At the ML-DFT-r2SCAN level, Ta7TiNb2Ru2 (Imma) shows a shear modulus of 84 GPa.

According to ML-r²SCAN+rVV10, WH7C2O5 (P-1) has a shear modulus of 12 GPa.

At the ML-DFT-r2SCAN level, Ca6ThO8 (Fm-3m) shows a shear modulus of 62 GPa.

At the ML-DFT-r2SCAN level, Zr2NiAl3 (R-3m) shows a shear modulus of 93 GPa.

At the ML-DFT-r2SCAN level, PdTa3Ga8 (Pm-3m) shows a shear modulus of 52 GPa.

At the ML-r²SCAN+rVV10 level, MgMnNiPtF12 (C2) shows a shear modulus of 31 GPa.

At the ML-DFT-r2SCAN level, NbVPt2 (Cmmm) shows a shear modulus of 125 GPa.

At the ML-DFT-r2SCAN level, Ti4SnAs (P21/m) shows a shear modulus of 59 GPa.